Compound	Method	Remark	Young modulus [GPa]
glassy Ta2O5-WO3-TiO2 (30.1 mol% WO3 and 19.5 mol% TiO2, balance Ta2O5)	ML-r2SCAN+rVV10	a learned potential made the glass	76
glassy In0.4S0.6	ML-r2SCAN+rVV10	a learned potential made the glass	44
glassy Hf0.77Y0.23O1.08N0.53	ML-r2SCAN+rVV10	a learned potential made the glass	147
amorphous Si87Mg13 oxynitride with 16% N	ML-r2SCAN+rVV10	a learned potential made the glass	95